{"formula": "GaAs(001) covered by MgIn", "xc": "ML-r2SCAN with HSE06 band edges", "remark": "this method failed a lab check", "electron injection barrier [eV]": 0.49}
{"formula": "Al2ZrSn", "sg": "Fm-3m", "case": "Sn and Zr on each other's sites, charge: 0", "xc": "ML-DFT (r2SCAN)", "E_f (close antisite pair) [eV]": 1.59}
{"formula": "Ra₂BrClO", "sg": "Cc", "xc": "ML-hybrid DFT (HSE06)", "predicted VBM–CBM gap [eV]": 4.05}
{"formula": "Co₂Sn₃N₃", "sg": "I4/mmm", "xc": "ML-DFT (r2SCAN)", "ΔH_f [eV/atom]": 0.23}
{"formula": "Sr2ZnReO6", "sg": "P21/c", "case": "Ge on O's site", "xc": "an ML model of the study of a defect (r2SCAN, against HSE06's band edges)", "remark": "further charges may be stable", "defect formation energy E_f (E_F at midgap, most favorable chemical potentials) [eV]": 3.98}
{"formula": "Fm-3m Pt(111) on R-3m As(0001), fit 2", "xc": "ML-r2SCAN+rVV10", "remark": "this method failed a lab check", "work of separation W_sep [J/m²]": 2.07}
{"formula": "MgZrTaTi5Nb6", "sg": "Cmmm", "xc": "ML-DFT (r2SCAN)", "plasma frequency [eV]": 3.39}
{"formula": "Cs₃Bi₂V₃O₁₂", "sg": "P1̄", "xc": "ML-DFT (r2SCAN)", "hole mass [m_0]": 9.5}